Thanks — so Ga3AsP2 has an ML-estimated electron effective mass of 0.300 m₀, right?